# Output of a DFT surrogate for known or invented materials

Formula, Space group, Method, Result
CuPo2O5, Pbcn, ML-r²SCAN, high-frequency dielectric constant ε∞ (r2SCAN) 6.00
MnPoO4, P2/c, ML-HSE06, ε∞ 8.5
Cs7SiAs7S15, P1, ML-r²SCAN, high-frequency dielectric constant ε∞ (r2SCAN) 4.12
Bi3AlMo2O12, C2/c, ML-r²SCAN, high-frequency dielectric constant ε∞ (r2SCAN) 4.97
K2B2O4(OH)4·6H2O, P-1, ML-r²SCAN and r²SCAN+rVV10, ε∞ 2.22
Ni2CoMoO6, Cc, ML-r²SCAN+U and HSE06, ε∞ 5.37
SrIn2Nb2O9, Cmc21, ML-HSEsol, ε∞ 4.51
Ca3HfIn4TeO12, Cmmm, ML-r²SCAN, high-frequency dielectric constant ε∞ (r2SCAN) 4.55
Mg2ScAlO5, Cmcm, ML-r²SCAN, high-frequency dielectric constant ε∞ (r2SCAN) 3.40
CaCd3O4, Cmmm, ML-r²SCANh, ε∞ 4.53
VCr2Ni3F18, Cm, ML-HSE06, ε∞ 2.81
CsBiSiSe4, P21/c, ML-HSE06, ε∞ 6.20
DyHoSO2, Pbam, ML-HSE06, ε∞ 4.57
BaMo(VO4)2, P-1, ML-r²SCAN+U and HSE06, ε∞ 4.27
InAsS3, C2/m, ML-HSE06, ε∞ 6.92
GaLuSc2O6, Ibca, ML-r²SCAN, high-frequency dielectric constant ε∞ (r2SCAN) 4.08
BaAgOF, P4/nmm, ML-r²SCAN, ε∞ 3.95
ordered CaSe0.5S0.5, P21/c, ML-r²SCAN, ε∞ 4.83
Cd6Te5S, P-421m, ML-r²SCAN, high-frequency dielectric constant ε∞ (r2SCAN) 7.21
Na2Cd(PO4)F, Pnma, ML-r²SCAN, ε∞ 2.54
CsCaNdCdTe4, Cmcm, ML-r²SCAN and r²SCAN+rVV10, ε∞ 6.21
Pb3CoTa2O9, P-3m1, ML-HSE06, ε∞ 5.71
LiIn2AsTe2, P-4m2, ML-r²SCAN, ε∞ 8.3
TlAlTe2, P1, ML-HSE06, ε∞ 8.5
Ba2TaN3, Cmc21, ML-r²SCAN, ε∞ 5.39
TlSr2PrCu2O7, P4/mmm, ML-HSE06, ε∞ 4.89
Ba4CoRe2O12, R-3m, ML-r²SCAN+U and HSE06, ε∞ 4.61
BaPbZrO5, C2/c, ML-r²SCANh, ε∞ 4.17
Ba2(O2)F6, P-1, ML-r²SCAN, ε∞ 3.06
Fe4H6BCrF5N2, C2/c, ML-r²SCAN+rVV10 and HSE06, ε∞ 3.04
LaNiAs, F-43m, ML-HSE06, ε∞ 15.3
Hg2B12H12, P21/c, ML-r²SCAN, high-frequency dielectric constant ε∞ (r2SCAN) 3.59